Estimates only: a machine-learned model predicted what each named method would give, and no value below is a calculation or measurement. Some random noise has been added.

For the Cu(111)/MgF2(100) junction incorporating B at an areal density of 9.5 nm^-2 (remark: this method failed a lab check: a work of adhesion's change between two substrates), the ML-estimated r²SCAN+rVV10 work of separation is 0.17 J/m².
Evaluating the work of separation after relaxation for the interface between W(110) and α-cristobalite-structured SiO2(111) containing 9.5e14 Cl atoms per square centimetre (remark: not checked against measurements) with ML-estimated r2SCAN meta-GGA gives about 0.2 J/m².
Checked the ML-estimated r2SCAN meta-GGA relaxed separation energy per unit area for Cd(0001) on CaO(110) with a sheet density of 9.7e14 Cl atoms per cm² trapped beneath the film (remark: not checked against measurements) and got 1.3 J/m².
With the ML-estimated r²SCAN+rVV10 functional, the separation energy per unit area (after relaxation, impurity kept on the side that minimizes the energy) for the Pt(001)/Li2O(110) junction incorporating 1/4 ML of Cl (remark: this method failed a lab check: a work of adhesion's change between two substrates) works out to 0.9 J/m².
For an interface holding 1.4e15 atoms/cm² of S between Mo(110) and CoSi(110) (remark: this method has passed no lab check, and failed one on pairs that react), the ML-estimated r²SCAN+rVV10 film-substrate work of separation (including relaxation, with the impurity remaining on the surface where it is more stable) is 1.8 J/m².
ML-estimated r2SCAN meta-GGA | a film of Tl(0001) on W2C(101) with 6.3e14 B atoms per square centimetre at the interface (remark: not checked against measurements) | work of separation after relaxation | 1.0 J/m²
For a system consisting of RuAl(110) in contact with Sr-terminated SrHfO3(101) across an interface containing 10.5 N atoms per square nanometre (remark: this method failed a lab check: a work of adhesion's change between two substrates), the ML-estimated r²SCAN+rVV10 relaxed adhesion energy (work per area to split the interface, minimized over which surface keeps the impurity) is about 0.9 J/m².
Evaluating the relaxed separation energy per unit area for Ru(0001) deposited over 6.4 atoms of B per square nanometre on LaAlO3(10-10) (remark: this method failed a lab check: a work of adhesion's change between two substrates) with ML-estimated r²SCAN+rVV10 gives 2.48 J/m².
In the ML-estimated r2SCAN meta-GGA description of the In(101)/LiF(001) boundary decorated with N at 5.4 atoms per nm² (remark: not checked against measurements), the film-substrate work of separation (including relaxation, with the impurity remaining on the surface where it is more stable) is about 0.4 J/m².
The table lists the ML-estimated r²SCAN+rVV10 work of separation (relaxed separated slabs minus the joined interface, per unit area, with the impurity on its preferred side) for the TiN(001)/rock salt-structured TaN(001) junction incorporating Cl at an areal density of 9.1 nm^-2 (remark: this method has passed no lab check, and failed one on pairs that react) as about 1.7 J/m².
Question: For the Rh(001)/ThO2(111) interface after the addition of N at an areal density of 7.4 nm^-2 (remark: not checked against measurements), what is the relaxed work of separation in ML-estimated r2SCAN meta-GGA? Answer: 0.6 J/m².
